Estimates, from a fitted model

# ML-estimated ionization energy [eV]; ML-estimated indentation hardness [GPa]; ML-estimated fundamental band gap [eV]; ML-estimated ε_∞
KNa₂H₆N₃ | 4.10 1.67 3.49 2.4
CuFeON | 5.20 3.99 1.08 9
GeH₆CNCl₃ | 7.31 0.84 4.28 2.8
Cs₃In₂H₉ (space group #164) | 4.99 1.26 4.25 3.1
SrCaGaSiN | 3.04 5.4 0.73 12
Ge₃P₂ | 5.20 4.00 0.94 17
CdHg₅Te₆ | 5.43 0.410 0.13 13
Ca₃Mg₆Co₂Sb₈ | 4.35 3.33 0.70 13
As₂CrH₈O₄ | 6.00 1.62 2.56 3.2
CBr5N2GeF3 (space group Pm-3m) | 7.98 0.92 3.62 2.9
SnCl₄ | 8.79 0.56 4.64 2.9
Sn₀.₉₄Si₀.₀₆Te | 4.57 0.64 0.28 42
Cs₂RbBS₃ | 4.24 0.95 3.50 3.3
MnI | 5.61 1.05 3.10 5.6
NiAsSe3 | 5.77 2.17 0.89 12